Compound & Method & Remark & Static relative permittivity \\
\hline
glassy In–As–Te (54 at.% In, 24 at.% As and 22 at.% Te) & ML-r2SCAN meta-GGA & a learned potential made the glass & 27.0 \\
amorphous Mo89Sn7Zr4 oxide & ML-r2SCAN meta-GGA & a learned potential made the glass & 13.0 \\
glassy Zr₀.₄Al₀.₃₈Nb₀.₁₂Y₀.₁Ox & ML-r2SCAN meta-GGA & a learned potential made the glass & 17.7 \\
glassy Lu-O-N (N/(N+O) = 0.3) & ML-r2SCAN meta-GGA & a learned potential made the glass & 17.6 \\
glassy indium tin gallium oxide (In₀.₅₂Sn₀.₄₁Ga₀.₀₇O₁.₇₀₅) & ML-r2SCAN meta-GGA & a learned potential made the glass & 15.4 \\
amorphous Nb83Al17 oxide & ML-r2SCAN meta-GGA & a learned potential made the glass & 19.3 \\
amorphous Ni61Si33Ti6 oxide & ML-r2SCAN meta-GGA & a learned potential made the glass & 8.9 \\
glassy Ga₀.₇P₀.₁₅Al₀.₀₈Y₀.₀₇Ox & ML-r2SCAN meta-GGA & a learned potential made the glass & 9.9 \\
amorphous Pt63Zr30B7 oxide & ML-r2SCAN meta-GGA & a learned potential made the glass & 15.4 \\
glassy Pb₀.₅₃Hf₀.₄₇Ox & ML-r2SCAN meta-GGA & a learned potential made the glass & 21.2 \\
glassy Al₀.₄₆Hf₀.₃₁Ta₀.₂₃Ox & ML-r2SCAN meta-GGA & a learned potential made the glass & 14.1 \\
amorphous P10As7Se83 & ML-r2SCAN meta-GGA & a learned potential made the glass & 9.7 \\
glassy Hf₀.₅₄Ta₀.₂Al₀.₁₈La₀.₀₈Ox & ML-r2SCAN meta-GGA & a learned potential made the glass & 17.9 \\
glassy YTiOx (Y:Ti = 83:17) & ML-r2SCAN meta-GGA & a learned potential made the glass & 19.7 \\
amorphous Sn64Al28Ga8 oxide & ML-r2SCAN meta-GGA & a learned potential made the glass & 13.0 \\
glassy In₀.₃₈Zn₀.₃₃Si₀.₁₉Hf₀.₁Ox & ML-r2SCAN meta-GGA & a learned potential made the glass & 13.1 \\
glassy InSrOx (In:Sr = 80:20) & ML-r2SCAN meta-GGA & a learned potential made the glass & 15.1 \\
glassy Si–C–O–H (49 at.% Si, 32 at.% C, 10 at.% O and 9 at.% H, 1.880 g/cm3) & ML-r2SCAN meta-GGA & a learned potential made the glass & 8.1 \\
glassy Si₀.₅₃Ca₀.₃₅B₀.₁₂Ox & ML-r2SCAN meta-GGA & a learned potential made the glass & 7.11 \\
glassy As–Sb–Te (44 at.% As, 9 at.% Sb and 47 at.% Te) & ML-r2SCAN meta-GGA & a learned potential made the glass & 27.9 \\
glassy magnesium strontium oxide (Sr/(Mg+Sr) = 0.11) & ML-r2SCAN meta-GGA & a learned potential made the glass & 10.5 \\
glassy indium tin gallium oxide (In₀.₆Sn₀.₂₆Ga₀.₁₄O₁.₆₃) & ML-r2SCAN meta-GGA & a learned potential made the glass & 15.3 \\
amorphous As53S47 & ML-r2SCAN meta-GGA & a learned potential made the glass & 9.9 \\
glassy Hf-Lu-O-N (cation ratio Hf:Lu = 87:13, N/(N+O) = 0.05) & ML-r2SCAN meta-GGA & a learned potential made the glass & 19.3 \\
glassy Al-P-O-N (cation ratio Al:P = 59:41, N/(N+O) = 0.26) & ML-r2SCAN meta-GGA & a learned potential made the glass & 7.21 \\
amorphous As61Te31Zn8 oxide & ML-r2SCAN meta-GGA & a learned potential made the glass & 13.4 \\
glassy Al₀.₅₉Ti₀.₃Sr₀.₀₈Hf₀.₀₃Ox & ML-r2SCAN meta-GGA & a learned potential made the glass & 13.6 \\
glassy TaYOx (Ta:Y = 76:24) & ML-r2SCAN meta-GGA & a learned potential made the glass & 18.7 \\
amorphous Fe69Sc31 oxide & ML-r2SCAN meta-GGA & a learned potential made the glass & 17.2 \\
glassy Si-Y-O-N (cation ratio Si:Y = 93:7, N/(N+O) = 0.48) & ML-r2SCAN meta-GGA & a learned potential made the glass & 7.06 \\
amorphous Si87N13 at 2.402 g/cm³ & ML-r2SCAN meta-GGA & a learned potential made the glass & 16.8 \\
glassy Hf₀.₆₄Zr₀.₂₂Ti₀.₀₉Sr₀.₀₅Ox & ML-r2SCAN meta-GGA & a learned potential made the glass & 20.3 \\